- MgO₆Te₂Zn (#15): ML-r²SCAN and r²SCAN+rVV10 electronic polarisability 16.2 Å³ per formula unit